Machine-learning estimates, not calculations

{"formula": "o-HfO2", "sg": "Pca21", "case": "Se on O's site next to interstitial Cr", "xc": "surrogate HSE06", "remark": "shallow levels aren't counted", "E(+8/+6) − E_VBM [eV]": 0.37}